# Estimates from a network trained on simulations for possibly hypothetical materials

Calculations on Ti4CO (space group P-3m1) with ML-r2SCAN+rVV10 yield an estimated band gap of 0.00 eV.
Calculations on the interface between TiN(001) and HfO2(001) (baddeleyite type) with ML-r2SCAN+rVV10 with HSE06 band edges yield an electron barrier of 1.23 eV.
Calculations on Ga8Al3AsN10 (space group Cm) (calculated at 300 K) with ML-DFT (r2SCAN) yield an isotopically pure lattice thermal conductivity of 97 W/(m K).
With ML-hybrid DFT (HSE06), we obtain for Mg_Cd in ordered Cd0.5Zn0.5Se0.5S0.5 (space group P3m1) (remark: further charges may be stable) a transition level above valence band (+1/0) of 0.01 eV.